* ordered La<sub>8</sub>Te<sub>2.4</sub>Se<sub>1.6</sub>Ir<sub>3</sub>Pt (No. 3): ML-r2SCAN+rVV10 absorption of a small sphere in water (700 to 1350 nm) 7.69 μm²/μm³
* Ti<sub>3</sub>W<sub>5</sub> (No. 123): ML-r2SCAN absorption of a small sphere in water (700 to 1350 nm) 4.78 μm²/μm³
* SrV<sub>2</sub>GaNiGe (No. 59): ML-r2SCAN absorption of a small sphere in water (700 to 1350 nm) 4.63 μm²/μm³
* Pd<sub>2</sub>ScHfAs<sub>4</sub> (No. 10): ML-r2SCAN absorption of a small sphere in water (700 to 1350 nm) 5.28 μm²/μm³
* Ba<sub>6</sub>Co<sub>2</sub>Ga (No. 71): ML-r2SCAN absorption of a small sphere in water (700 to 1350 nm) 6.67 μm²/μm³
* PmRu<sub>2</sub>V<sub>2</sub>C (No. 123): ML-r2SCAN absorption of a small sphere in water (700 to 1350 nm) 3.71 μm²/μm³
* Rb<sub>2</sub>Au<sub>2</sub>Bi (No. 166): ML-r2SCAN+rVV10 absorption of a small sphere in water (700 to 1350 nm) 9.8 μm²/μm³
* Zr<sub>7</sub>Sc<sub>3</sub>Ga<sub>22</sub>Pd<sub>2</sub> (No. 123): ML-r2SCAN absorption of a small sphere in water (700 to 1350 nm) 4.09 μm²/μm³
* Sr<sub>12</sub>Ga<sub>6</sub>Al (No. 204): ML-r2SCAN absorption of a small sphere in water (700 to 1350 nm) 7.72 μm²/μm³
* Y<sub>3</sub>NbGa<sub>2</sub>Ni<sub>5</sub>Pd<sub>9</sub> (No. 25): ML-r2SCAN absorption of a small sphere in water (700 to 1350 nm) 4.39 μm²/μm³
* Ba<sub>6</sub>Zr<sub>3</sub>Al<sub>2</sub>OF<sub>4</sub> (No. 25): ML-r2SCAN+rVV10 absorption of a small sphere in water (700 to 1350 nm) 6.61 μm²/μm³
* Mg<sub>2</sub>Pd<sub>15</sub>Ga<sub>2</sub> (No. 166): ML-r2SCAN absorption of a small sphere in water (700 to 1350 nm) 4.38 μm²/μm³
* Rh<sub>4</sub>PdMn<sub>5</sub> (No. 123): ML-r2SCAN absorption of a small sphere in water (700 to 1350 nm) 5.21 μm²/μm³
* TmRhP<sub>4</sub> (No. 164): ML-r2SCAN absorption of a small sphere in water (700 to 1350 nm) 3.34 μm²/μm³
* CaLaMg<sub>3</sub>Sc<sub>4</sub>Sb<sub>4</sub> (No. 6): ML-r2SCAN absorption of a small sphere in water (700 to 1350 nm) 6.62 μm²/μm³
* CrRh3Ir2 (P21/m): ML-r2SCAN absorption of a small sphere in water (700 to 1350 nm) 2.09 μm²/μm³